Surrogate-model predictions

Compound; Functional; Remark; Result
Ag(001) on PbWO4(101) (scheelite structure); estimated r²SCAN+rVV10; this method failed a lab check: a work of adhesion's change between two substrates; separation work 0.6 J/m^2
body-centered cubic molybdenum (110)/tetragonal manganese(II) fluoride (110) junction; estimated r²SCAN+rVV10; this method failed a lab check: work of separation; ideal work of separation (W_sep) 1.55 J/m^2
B3 aluminum antimonide (100)/orthorhombic CsS (101) junction; estimated r²SCAN+rVV10; -; ideal work of separation (W_sep) 0.75 J/m^2
Fm-3m Ir(111) on F-43m InP(111)A; estimated r²SCAN+rVV10; this method failed a lab check: work of separation; ideal work of separation (W_sep) 3.37 J/m^2